ML estimates for real and hypothetical materials (not calculations).

When FeOCl-type HfNCl is calculated with ML-r2SCAN+rVV10, the density of states effective mass for electrons is 1.49 m0.
When VPbO₃Br in Pnma is calculated with ML-r2SCAN+rVV10, the density of states effective mass for electrons is 7.4 m0.
When Ta₂SrCaO₇ in P4₂/nnm is calculated with ML-r²SCAN, the density of states effective mass for electrons is 1.21 m0.
When In₄GeO₇ in P2₁/m is calculated with ML-r2SCAN+rVV10, the density of states effective mass for electrons is 0.39 m0.